Estimated by a model fitted to DFT

[ML-predicted HSE06] monoclinic HfO₂ (P2₁/c), pair made of silicon substituting for hafnium and tellurium substituting for oxygen: association energy for neutral defects (isolated defects minus complex) = 2.26 eV
[ML-estimated HSE06] rutile TiO₂ (P4₂/mnm), pair made of sulfur substituting for oxygen and a beryllium interstitial defect: association energy for neutral defects (isolated defects minus complex) = -0.01 eV